These calculated values have been blurred a little, so none is exact

compound, symmetry, system, theory, remark, result
monoclinic ordered Hf0.5Zr0.5O2, Pc, "complex formed by an aluminum-for-zirconium substitution and a fluorine-for-oxygen substitution, an ordered alloy", approximate HSE, -, "binding energy E_b (neutral defects, positive means attraction) 4.83 eV"
diamond cubic elemental silicon, Fd-3m, complex formed by a zinc substitutional and chromium at an interstitial site, approximate HSE, -, "binding energy E_b ((Zn_Si–Cr_i) (q = 0) formed from Zn_Si (q = -1) + Cr_i (q = +1), positive means attraction) 1.41 eV"
beta-trisilicon tetranitride, P63/m, complex formed by a carbon-for-silicon substitution and a magnesium-for-silicon substitution, approximate HSE, -, "binding energy E_b (neutral defects, positive means attraction) 2.92 eV"
hexagonal La2O3, P-3m1, Al on La's site next to N on O's site, approximate HSE, -, (4+/2+) defect level above the top of the valence band 2.03 eV
cubic gallium(III) phosphide, -, complex formed by a nitrogen-for-phosphorus substitution and a missing phosphorus atom, approximate HSE, N_P–v_P(-3) can rearrange into a lower defect; N_P–v_P can rearrange into a lower defect; v_P(-3) can rearrange into a lower defect; v_P can rearrange into a lower defect; a lower state of v_P(-3) may be missing, "binding energy E_b ((N_P–v_P) (q = -3) formed from N_P (q = 0) + v_P (q = -3), positive means attraction) 0.16 eV"
β-gallia, -, complex formed by a nitrogen-for-oxygen substitution and lithium at an interstitial site, approximate HSE, -, "binding energy E_b ((N_O–Li_i) (q = +2) formed from N_O (q = +1) + Li_i (q = +1), positive means attraction) 0.12 eV"
m-hafnium dioxide, -, complex formed by a carbon-for-oxygen substitution and lithium at an interstitial site, approximate HSE, at or just beyond a band edge in HSE06, (−/3−) defect level above the top of the valence band 5.65 eV
HfSiO4, I41/amd, F on O's site next to F on O's site, approximate HSE, F_O–F_O(0) has rearranged away from the named sites; the host may rearrange around F_O–F_O(0); the host may rearrange around F_O(-1), "binding energy E_b ((F_O–F_O) (q = 0) formed from F_O (q = -1) + F_O (q = +1), positive means attraction) 0.94 eV"
sapphire (aluminium oxide), -, complex formed by a calcium-for-aluminum substitution and a zirconium-for-aluminum substitution, approximate HSE, -, "binding energy E_b ((Ca_Al–Zr_Al) (q = -1) formed from Ca_Al (q = -1) + Zr_Al (q = 0), positive means attraction) -0.08 eV"
wurtzite GaN, P63mc, Al on Ga's site next to interstitial N, approximate HSE, -, "binding energy E_b ((Al_Ga–N_i) (q = -1) formed from Al_Ga (q = 0) + N_i (q = -1), positive means attraction) 0.54 eV"
wurtzite zinc(II) oxide, P63mc, complex formed by a sodium-for-zinc substitution and a missing zinc atom, approximate HSE, -, (2−/3−) defect level above the top of the valence band 1.72 eV
wurtzite AlN, P63mc, Be on Al's site next to Ge on Al's site, approximate HSE, -, "binding energy E_b (E_F at the CBM, positive means attraction) 0.17 eV"
4H-carborundum, -, complex formed by a titanium-for-silicon substitution and a missing silicon atom, approximate HSE, Ti_Si–v_Si(-4) may not be converged; Ti_Si–v_Si can rearrange into a lower defect; v_Si can rearrange into a lower defect, "binding energy E_b ((Ti_Si–v_Si) (q = -4) formed from Ti_Si (q = -1) + v_Si (q = -3), positive means attraction) 0.77 eV"
bixbyite indium sesquioxide, -, complex formed by a zinc-for-indium substitution and a zirconium-for-indium substitution, approximate HSE, -, "binding energy E_b (neutral defects, positive means attraction) 2.59 eV"
bulk 2H-tungsten(IV) selenide, -, "interstitial titanium (Ti_i) diffusion, +1 charge state, unpaired electrons: 3", approximate r²SCAN, -, migration barrier in the (0 0 1) plane 0.95 eV
diamond-cubic germanium, Fd-3m, complex formed by an aluminum substitutional and an antimony substitutional, approximate HSE, -, "binding energy E_b ((Al_Ge–Sb_Ge) (q = 0) formed from Al_Ge (q = -1) + Sb_Ge (q = +1), positive means attraction) 0.57 eV"